1. Sr2S (space group C2/c): ML-DFT (r2SCAN) ħω_p 1.48 eV
2. Y-Ru-In compound Y5Ru4In (space group #2): ML-DFT (r2SCAN) ħω_p 3.24 eV
3. ruthenium aluminum germanide Ru2AlGe (space group #225): ML-DFT (r2SCAN) ħω_p 6.71 eV
4. Tm-Cd-Pb compound Tm2CdPb3 (space group #65): ML-DFT (r2SCAN) ħω_p 5.45 eV
5. Cu-Au-Ga compound Cu2AuGa (space group #123): ML-DFT (r2SCAN) ħω_p 8.27 eV
6. erbium tin telluride Er2SnTe (space group #141): ML-r2SCAN+rVV10 ħω_p 2.17 eV
7. Y12Sn2Te3Se6S (space group P3m1): ML-DFT (r2SCAN) ħω_p 2.58 eV
8. cobalt rhodium indium germanide CoRh4In2Ge (space group #123): ML-DFT (r2SCAN) ħω_p 3.44 eV
9. Y-Pd-Bi compound YPd15Bi4 (space group #123): ML-DFT (r2SCAN) ħω_p 2.94 eV
10. Sc4Pt2CuGa (space group R-3m): ML-DFT (r2SCAN) ħω_p 4.31 eV
11. Co12BP11 (space group #1): ML-DFT (r2SCAN) ħω_p 1.71 eV
12. Mo24GaSi7 (space group Im-3): ML-DFT (r2SCAN) ħω_p 4.19 eV
13. W2Ir2Sn4Zn3Ta30 (space group #35): ML-DFT (r2SCAN) ħω_p 2.66 eV
14. La-Fe-In compound La3Fe7In4 (space group #12): ML-DFT (r2SCAN) ħω_p 2.04 eV
15. La2InSn2Ge2Pd (space group P4mm): ML-DFT (r2SCAN) ħω_p 3.87 eV
16. Nb-V-Zn-Ir compound Nb6VZn3Ir6 (space group #51): ML-DFT (r2SCAN) ħω_p 3.56 eV
17. YBiCoS5 (space group Pmc21): ML-r2SCAN+rVV10 ħω_p 1.40 eV
18. Co-In compound CoIn3 (space group #62): ML-DFT (r2SCAN) ħω_p 2.88 eV
19. Ni-Sn-Pd-Ru compound NiSn2Pd7Ru2 (space group #148): ML-DFT (r2SCAN) ħω_p 3.10 eV
20. Y-Ir-Al compound Y2Ir2Al (space group #71): ML-DFT (r2SCAN) ħω_p 3.87 eV
21. manganese cobalt oxide MnCoO (space group #63): ML-DFT (r2SCAN) ħω_p 2.59 eV
22. Rh-Ir-Al compound Rh2IrAl8 (space group #2): ML-DFT (r2SCAN) ħω_p 3.93 eV
23. La4Y4Mg3InRu2 (space group C2/m): ML-DFT (r2SCAN) ħω_p 2.13 eV
24. Pt2RhAl (space group Fmmm): ML-DFT (r2SCAN) ħω_p 3.94 eV
25. Mg-V-Mn compound MgV2Mn2 (space group #127): ML-DFT (r2SCAN) ħω_p 2.66 eV
26. Lu-Ru-Al compound Lu2RuAl (space group #38): ML-DFT (r2SCAN) ħω_p 3.79 eV
27. barium gallium zirconium selenide Ba2GaZrSe5 (space group #36): ML-r2SCAN+rVV10, from the Fermi surface mean intraband plasma frequency 1.85 eV
28. Hf-Mo-Ru compound Hf5MoRu4 (space group #123): ML-DFT (r2SCAN) ħω_p 4.45 eV
29. CoRhZnGa (space group F-43m): ML-DFT (r2SCAN) ħω_p 4.72 eV
30. Pt9CuSn2 (space group P4/mmm): ML-DFT (r2SCAN) ħω_p 3.67 eV
31. Sr-Sc-Ti-Au compound Sr3ScTi2Au6 (space group #139): ML-DFT (r2SCAN) ħω_p 3.44 eV
32. Y2Ta4As3C3 (space group C2/c): ML-DFT (r2SCAN) ħω_p 2.90 eV